Neural-network predictions (not calculations)

AlBi2O6Sc [R-3] was studied in ML-r2SCAN, where its static k value equals 66.

a hexagonal Be (0001) contact on orthorhombic Y3TaO7 (110) was studied in ML-r2SCAN+rVV10 with HSE06 band edges (remark: this method failed a lab check), where its electron Schottky barrier equals 0.9 eV.

Sn2WO5 [P21/c] was studied in ML-r2SCAN+rVV10, where its me* equals 2.3 m₀.

A B_Si center in AsP3Si2Zn2 [C2] was studied in ML-HSE06 (remark: further charges may be stable), where its (+/0) donor level above the valence band equals 0.0 eV.

The (100) surface plane of Al2CuLiMg28O32 [Cmmm] (from the bulk band edges) was studied in ML-r2SCAN, where its VBM depth below vacuum equals 2.6 eV.

A Co_Ge center in BaGeMg [Pnma] was studied in ML-r2SCAN with HSE06 band edges (remark: further charges may be stable), where its (+/0) donor level above the valence band equals 0.1 eV.

hexagonal BN (0001) grown on tetragonal ZnP2 (001) was studied in ML-r2SCAN+rVV10 (remark: this method failed a lab check), where its work of separation equals 0.3 J m-2.

amorphous Pt81Al17Ti2 oxynitride with 24% N was studied in an ML model of a learned potential, where its volumetric mass density equals 5.1 g/cm^3.

Within ML-r2SCAN, the (112) surface plane of AsCuHfSi [P4/nmm] is found to have an E_ads(H) from r2SCAN of -0.8 eV.

Within an ML model of a dielectric-dependent hybrid + SOC, KTaO3/Sr0.5Pb0.5SnO3 on LSAT(001) (remark: this method failed a lab check) is found to have a valence-band offset (first layer minus the second layer) of -0.9 eV.

orthorhombic Ag3PS4 (100) grown on rhombohedral BaNiF6 (11-20) was studied in ML-r2SCAN+rVV10 (remark: this method failed a lab check), where its work of separation equals 0.4 J m-2.

Within an ML model of a dielectric-dependent hybrid + SOC, the LaSc0.25Y0.75O3/LaScO3 heterojunction, (001) orientation, at the in-plane lattice constant of BiSc0.25In0.75O3 (remark: this method failed a lab check) is found to have a valence-band offset (first layer minus the second layer) of 0.0 eV.

the Cr (110)/WSi2N4 monolayer junction was studied in ML-r2SCAN+rVV10 with HSE06 band edges (remark: this method failed a lab check), where its electron Schottky barrier equals 0.4 eV.

a-Te0.7La0.3OxNy (N/(N+O) = 0.38) was studied in an ML model of a learned potential, where its volumetric mass density equals 5.1 g/cm^3.

Within ML-LDA, the (120) surface of ZrCs8TiN12 [C2/m] is found to have an E_vac − EF of 2.0 eV.

Within ML-r2SCAN, a neutral V_O center in FeO4Ta [I4_1md] (O-rich growth conditions) is found to have a defect formation energy of 4.4 eV.

Al8Ga9Ta6W4 [Pc] was studied in ML-r2SCAN, where its ρ(300 K) equals 56 μΩ cm.

Within ML-r2SCAN+rVV10, V (110) in contact with Zr-terminated ZrB2 (0001) (aluminium diboride type) (remark: this method failed a lab check) is found to have a work of separation of 4.5 J m-2.

Ca3HoO [P63/mmc] was studied in ML-r2SCAN+rVV10 (remark: 4f levels left out), where its estimated energy gap equals 0.0 eV.

Within ML-r2SCAN+rVV10, HgO2Rb2 [I4/mmm] (300 K) is found to have an isotope-pure lattice thermal conductivity (LTC) of 2.4 W/mK.

Within ML-r2SCAN+rVV10, FeNbOS4SnY [R32] is found to have a ΔHf of -1.5 eV atom⁻¹.

Within ML-r2SCAN+rVV10 with HSE06 band edges, TiAl (101) in contact with Ti-terminated CaTiO3 (010) (orthorhombic perovskite type) is found to have an electron Schottky barrier of 0.2 eV.

Within ML-r2SCAN+rVV10 with HSE06 band edges, a tetragonal TiAl3 (112) contact on rhombohedral Sr3P2O8 (0001) (remark: this method failed a lab check) is found to have an electron Schottky barrier of 3.2 eV.

NbS4Ta [R3m] was studied in ML-r2SCAN+rVV10, where its direction-averaged coefficient of linear thermal expansion (CLTE) at room temperature equals 10 ×10⁻⁶ K⁻¹.

A Li_i center in GdLiTe2 [P3m1] was studied in ML-DD-RSH-CAM (remark: further charges may be stable), where its (+/0) donor level above the valence band equals 2.2 eV.

Within ML-r2SCAN+rVV10, bilayer HfNCl (remark: this method failed a lab check) is found to have a work of separation of 0.25 J m-2.

Within ML-r2SCAN, ScCu2Ga on a ZnS (001) substrate is found to have an interfacial energy of -0.6 J m-2.

O3TaZn [P-31m] was studied in ML-GW (G0W0@r2SCAN), where its estimated energy gap equals 3.3 eV.

A neutral V_Ag center in Ag2CsLu3Te6 [P-3m1] (Ag-rich growth conditions) was studied in ML-r2SCAN+rVV10, where its defect formation energy equals 0.1 eV.

Within ML-r2SCAN, crystalline Ir3Pt on an amorphous Al2O3 substrate, interfacial oxygen 2 nm⁻² (remark: a learned potential made the glass) is found to have an unrelaxed work of adhesion of 1.4 J m-2.

A B_N center in GeN2Zn [P-62m] was studied in an ML model of the study of a defect (r2SCAN, against HSE06's band edges) (remark: further charges may be stable), where its mid-gap defect formation energy in the most favourable chemical-potential limit equals 4.1 eV.

Ag2PRbS4 [P-42_1c] was studied in ML-r2SCAN+rVV10, where its me* equals 0.3 m₀.